AlP(001)–Pt3Ga interface by ML-r²SCAN => specific interface energy γ_i 0.1 J m-2
Te7S6F30 (R-3), Mn on Te's site by an ML model of the study of a defect (r²SCAN+rVV10, against HSE06's band edges) (remark: further charges may be stable) => E_f(defect) at E_F = (E_V + E_C)/2 for the most favorable chemical potentials 1.1 eV
cubic ThTe(100) deposited on cubic CaF2(111) by ML-r²SCAN+rVV10 with HSE06 band edges (remark: this method failed a lab check) => n-SBH 1.7 eV
La3Y2In (P-1) by ML-r²SCAN => bulk resistivity at room temperature 150 uOhm cm
ordered Sc0.25Ga0.75N (Cm) by ML-r²SCAN, quasi-harmonic to first order => r²SCAN orientation-averaged coefficient of linear thermal expansion at 300 K 4 ×10⁻⁶ K⁻¹
SrCdSbH (P4/nmm) by ML-r²SCAN => high-frequency dielectric constant ε_∞ 10
Sr3Mg2In2 (Immm), (0 0 1) surface by an ML model of the study of adsorption in HSE06+D4 (starting from r²SCAN's structures) => E_ads of CO (HSE06+D4) -1.1 eV
Ba6AlAsIr4O17 (P2/c), (1 0 0) surface by ML-r²SCAN+rVV10 => ionization potential (IP) 3.2 eV
Ca3V5O12 (Pm) by ML-r²SCAN => bulk resistivity at room temperature 108 uOhm cm
BaRh2Zr2 (I4/mmm), (1 0 3) surface by ML-r²SCAN => surface formation energy 1.1 J m-2
SrHfO3/CaHfO3 (substrate: SrTiO3(001)) by an ML model of a dielectric-dependent hybrid + spin-orbit coupling (remark: this method failed a lab check) => CBO (CaHfO3 relative to SrHfO3) 0.4 eV
NiGaFeO4 (Imma) by ML-r²SCAN+U (remark: without LO-TO splitting) => highest Γ-point phonon frequency 696 cm⁻¹
Ba2Sc7Sb2Se8 (Cmcm) by ML-r²SCAN => ω_p 2.3 eV
Fr3PaSe4 (Cmmm) by ML-r²SCAN+rVV10 => effective mass (holes) 1.1 m_e
amorphous Te-Ge-Sb (14 at.% Ge and 9 at.% Sb, balance Te) by ML-r²SCAN+D3 (remark: a learned potential made the glass) => predicted E_g excluding tail states 0.9 eV
C6H18N2O6P2 (P2_1/c) by ML-r²SCAN => isotope-pure κ_ph at T = 300 K, averaged over directions (BTE, r2SCAN) 1.8 W/m-K
Y3Si5 on AlN(000-1) by ML-r²SCAN with HSE06 band edges (remark: this method failed a lab check) => n-SBH 2.0 eV
Sb2O3(SO4)2 (R32), vacancy on the O sublattice (V_O), at the defect's most favorable μ limit by ML-r²SCAN+rVV10 with HSE06 band edges (remark: further charges may be stable) => midgap formation energy 1.0 eV
LaIn4Sn2Pt12Au (I4mm) by ML-r²SCAN => ω_p 3.5 eV
AlGaN2(0001)–Ni2Si interface by ML-r²SCAN with HSE06 band edges (remark: this method failed a lab check) => n-SBH 1.9 eV
Cs2H4TeO6 (C2/c), (101) surface by ML-r²SCAN+rVV10 => surface formation energy 0.3 J m-2
Sn in Cu at 700 K by ML-r²SCAN => Gibbs free energy of grain boundary segregation -0.6 eV
Zn0.25Cd0.5Mg0.25Te/HgxZn1−xTe (x = 0.625) (substrate: CdTe(001)) by ML-HSE06 + spin-orbit coupling (remark: this method failed a lab check) => VBO (Zn0.25Cd0.5Mg0.25Te relative to Hg0.625Zn0.375Te) -0.5 eV
CuZnGaSe3 (C222_1) by ML-r²SCAN+rVV10 => shear modulus of elasticity 31 GPa